Machine-learning estimates, not calculations

zinc-blende ZnSe, Cr_i diffusion, 1+ charge state by ML-predicted r2SCAN meta-GGA => migration barrier 0.55 eV
W [Im-3m], Ca migration by the vacancy mechanism, bcc, on W's site, paired with a vacancy of W by ML-predicted r2SCAN meta-GGA => migration barrier 2.11 eV
WS2 [P63/mmc], Ge migration by the interstitial mechanism, bulk 2H, charge +1 by ML-estimated r2SCAN meta-GGA => migration barrier 1.24 eV
AlAs [F-43m], N migration by the vacancy mechanism, zinc-blende, on As's site, paired with a vacancy of As, charge -3 by estimated HSE06 hybrid DFT => migration barrier 3.06 eV
TiO2 [I41/amd], Co migration by the interstitial mechanism, anatase, charge +1 by surrogate r2SCAN meta-GGA => migration barrier 0.77 eV
Si2N2O [Cmc21], In migration by the interstitial mechanism, orthorhombic, charge +3 by ML-predicted r2SCAN meta-GGA => migration barrier 1 eV
bulk 2H-tungsten(IV) selenide, interstitial vanadium diffusion, 2+ charge state by ML-predicted r2SCAN meta-GGA => migration barrier 1.41 eV
monoclinic zirconium(IV) oxide, vacancy-mediated Cu diffusion on the Zr sublattice, 6- charge state by estimated r2SCAN meta-GGA => migration barrier 2.22 eV